ML-r2SCAN+rVV10 gives Ba3Bi2Se6 [C2/m] a ΔEf of -1.47 eV atom⁻¹.

ML-DFT-r2SCAN gives Ca4Zn3Cd7Se3O11 [P3m1] a ΔEf of -1.74 eV atom⁻¹.

ML-r2SCAN+rVV10 predicts that Li5MgPSe2 [Imm2] has a ΔEf of -1.19 eV atom⁻¹.

ML-DFT-r2SCAN gives SrPd3Ga9 [C2/m] a ΔEf of -0.41 eV atom⁻¹.

ML-DFT-r2SCAN gives Gd2MoO6 [I-42m] a ΔEf of -3.13 eV atom⁻¹.

ML-DFT-r2SCAN predicts that Ba12V4O19 [C2] has a ΔEf of -2.89 eV atom⁻¹.

ML-DFT-r2SCAN gives Pm3Ni20Au6 [Fm-3m] a ΔEf of -0.11 eV atom⁻¹.

ML-DFT-r2SCAN predicts that SeAu2GaGe [P4/nmm] has a ΔEf of -0.12 eV atom⁻¹.

ML-r2SCAN+U gives CoSnF4 [P-1] a ΔEf of -2.35 eV atom⁻¹.

ML-DFT-HSE06 predicts that Al4Sb3P [C2/m] has a ΔEf of -0.31 eV atom⁻¹.

ML-DFT-r2SCAN predicts that AcTiTaN4 [P2_1/c] has a ΔEf of -1.54 eV atom⁻¹.

ML-r2SCAN+U gives K2WBr4Cl2 [C2/m] a ΔEf of -1.40 eV atom⁻¹.